Surrogate-model predictions for real and hypothetical materials (not simulated directly).

- Al2CS (space group Pmc2_1): ML-hybrid DFT (HSE06) predicted band-gap energy 3.0 eV
- a-SiO2-ZnO-BaO-B2O3 (18.8 mol% ZnO, 14.7 mol% BaO and 4.7 mol% B2O3, balance SiO2): ML-r²SCAN with HSE06's shift (remark: a learned potential made the glass; this method failed a lab check) predicted optical gap E_opt from Tauc extrapolation 5.4 eV
- Li2RaNp2O7 (space group I4/mmm): ML-DFT (r2SCAN) heat of formation -3.0 eV/atom
- V3Ir in contact with InAlAs2(001): ML-r²SCAN with HSE06 band edges (remark: this method failed a lab check) Schottky barrier to the conduction band 0.6 eV
- ZrTaBC (space group Cmcm), (130) surface: ML-DFT (r2SCAN) electron work function 4.0 eV
- CuSiO (space group P-1): ML-DFT (r2SCAN) electron-phonon resistivity at 300 K 22 μΩ cm
- SrAc2H8 (space group P2_1/m): ML-DFT (r2SCAN) hole effective mass mh* 0.9 m0
- Mn2GaSi (space group P-31m), (2-1-12) face: ML-DFT (r2SCAN) surface energy σ 1.4 J/m2
- SrVO3 in contact with BAs(001): ML-DFT (r2SCAN) interface energy -0.9 J/m2
- RbBrO2F2 (space group Pca2_1): ML-DFT (r2SCAN) ion-clamped dielectric constant 2.4
- CaTa4O11 (space group P6322), Ca migration by the interstitial mechanism, charge: 2, path: the easiest: ML-HSE06 on a learned potential's paths migration energy barrier 1.7 eV
- AlGaP (56.25% Al)/ZnS, coherently strained to (001)-oriented ZnS0.9375Te0.0625: ML-HSE06 + SOC (remark: this method failed a lab check) VBM of Al0.5625Ga0.4375P relative to ZnS 0.8 eV
- Li2CuP (space group P-3m1): ML-DFT (r2SCAN) incompressibility 64 GPa
- BaV(AsO4)2 (space group C2/m): ML-r²SCAN+U electron effective mass m* 7 m0
- ScNi2 in contact with InAlAs2(110): ML-r²SCAN with HSE06 band edges (remark: this method failed a lab check) Schottky barrier to the conduction band 0.3 eV
- amorphous SiO2/HfO2 gate stack with 50% Ga–50% Tm oxide dipole layer: ML-DFT (r2SCAN) (remark: a learned potential made the glass; this method failed a lab check; the HfO2 is largely crystalline) threshold-voltage change (ΔVTH) -0.08 V